Predictions of a model fitted to DFT for real and hypothetical materials (not simulated directly).

Compound & Space group & Functional & Remark & Result \\
\hline
Cr$_{3}$Mn$_{5}$ & No. 65 & ML-r²SCAN & - & bulk modulus B$_{0}$ 80 GPa \\
largely disordered Ni$_{3}$Pt/ZrO$_{2}$, with 4.5 interfacial O atoms per nm² & - & ML-r²SCAN & a learned potential made the glass; this method failed a lab check & effective workfunction Φ$_{eff}$ 5.31 eV \\
SrCaMgNP & Cmc21 & ML-r2SCAN and r2SCAN+rVV10 & - & static dielectric constant κ 15.3 \\
amorphous Mg–Al–Si–O (22.3 at.% Mg, 12.4 at.% Al, 8.1 at.% Si and 57.2 at.% O) & - & ML-r²SCAN & a learned potential made the glass & formation energy per atom (ΔE$_{f}$) -2.96 eV atom⁻¹ \\